Crystal	Method	Remark	Work of separation [J/m²]
R-3m NaInS2(10-11) on R-3m Bi2Se3(0001)	ML-r2SCAN+rVV10	this method failed a lab check	0.25
FeNi3(110) [Pm-3m]/ScSe(100) [Fm-3m] interface	ML-r2SCAN+rVV10	this method failed a lab check	2.37
ZnAl2Te4(100) [I-4]/SnO2(101) [P42/mnm] interface	ML-r2SCAN+rVV10	this method failed a lab check	0.63
Ti2AlN(0001) [P63/mmc]/AlBN2(010) [Pmc21] [wurtzite (10-10)] interface	ML-r2SCAN+rVV10	this method failed a lab check	3.37
MoC(10-10) [P-6m2]/IrAs3(100) [Im-3] interface	ML-r2SCAN+rVV10	this method failed a lab check	2.27
Im-3m Nb(111) on Fdd2 PtF4(010)	ML-r2SCAN+rVV10	this method failed a lab check	6.03
Mg2SiO4(100) [Pnma]/PbSe(100) [Fm-3m] interface	ML-r2SCAN+rVV10	this method failed a lab check	0.77
Bi3Se4(0001) [R-3m]/MgAg(100) [Pm-3m] interface	ML-r2SCAN+rVV10	this method failed a lab check	1.43
Sm2O2S(01-11) [P-3m1]/BaSnO3(100) [Pm-3m] interface	ML-r2SCAN+rVV10	this method failed a lab check	1.65
Si2N2O(100) [Cmc21]/GeTe(100) [Fm-3m] interface	ML-r2SCAN+rVV10	this method failed a lab check	1.70
CuAl(10-1) [C2/m]/VNi3(101) [I4/mmm] interface	ML-r2SCAN+rVV10	this method failed a lab check	4.77
NbAu2(10-11) [P6/mmm]/PaAs(100) [Fm-3m] interface	ML-r2SCAN+rVV10	this method failed a lab check	2.52